Approximate values from a learned model.

According to ML-r²SCAN, AlScB2 (Pnma) has a reflectance at a wavelength of 633 nm of 49.0 %.
According to ML-r²SCAN, Pd9Au2Y (P4/mmm) has a reflectance at a wavelength of 633 nm of 58.8 %.
At the ML-r²SCAN level, orthorhombic Pd4Ca3Si4 (Immm) shows a reflectance at a wavelength of 633 nm of 62.6 %.
At the ML-r²SCAN level, hexagonal Sc3Rh2Sn3 (P-62m) shows a reflectance at a wavelength of 633 nm of 55.3 %.
At the ML-r²SCAN level, orthorhombic Au2Pt3Al3Y2Yb6 (I212121) shows a reflectance at a wavelength of 633 nm of 57.8 %.
At the ML-r²SCAN level, rhombohedral Zn8Ta21Hf3C4 (R-3m) shows a reflectance at a wavelength of 633 nm of 55.6 %.
According to ML-r²SCAN, orthorhombic Au2CuZn3V2Ca3 (Cmmm) has a reflectance at a wavelength of 633 nm of 57.7 %.
According to ML-r²SCAN+rVV10, monoclinic MoTi2As6 (C2/m) has a reflectance at a wavelength of 633 nm of 50.9 %.
At the ML-r²SCAN level, tetragonal NiGaY2 (I4/m) shows a reflectance at a wavelength of 633 nm of 54.1 %.
At the ML-r²SCAN level, cubic NiFeTaAs2 (Fm-3m) shows a reflectance at a wavelength of 633 nm of 51.5 %.
At the ML-r²SCAN level, cubic ZnRu2Nb3 (Fd-3m) shows a reflectance at a wavelength of 633 nm of 62.3 %.
At the ML-r²SCAN level, tetragonal Pd3CuZr6Y2 (I4/mmm) shows a reflectance at a wavelength of 633 nm of 60.9 %.
According to ML-r²SCAN, CaLa3TbBi2As (P-4m2) has a reflectance at a wavelength of 633 nm of 33.8 %.
According to ML-r²SCAN, cubic AlCo4Sc (F-43m) has a reflectance at a wavelength of 633 nm of 61.0 %.
According to ML-r²SCAN, Hf12Sc3As4C6O6 (C2/m) has a reflectance at a wavelength of 633 nm of 38.6 %.
At the ML-r²SCAN level, tetragonal SnPd4La2P3 (P-4m2) shows a reflectance at a wavelength of 633 nm of 45.5 %.
According to ML-r²SCAN+rVV10, monoclinic Bi3Y4Ca2NaN8 (P21/m) has a reflectance at a wavelength of 633 nm of 24.1 %.
According to ML-r²SCAN+rVV10, Tm4BiSnTe2 (P2/m) has a reflectance at a wavelength of 633 nm of 38.1 %.
At the ML-r²SCAN level, tetragonal Cu6PrSc5 (P42/mmc) shows a reflectance at a wavelength of 633 nm of 46.2 %.
According to ML-r²SCAN, orthorhombic ZnIn2Ag3 (Cmcm) has a reflectance at a wavelength of 633 nm of 77.2 %.
At the ML-r²SCAN level, ScYInSn (F-43m) shows a reflectance at a wavelength of 633 nm of 54.0 %.
According to ML-r²SCAN, CaSr4Sn3 (P4/mmm) has a reflectance at a wavelength of 633 nm of 42.4 %.
At the ML-r²SCAN level, orthorhombic In2ScS4 (Cmcm) shows a reflectance at a wavelength of 633 nm of 18.7 %.
At the ML-r²SCAN+rVV10 level, trigonal Sc3TbSr6As6 (P-3) shows a reflectance at a wavelength of 633 nm of 25.4 %.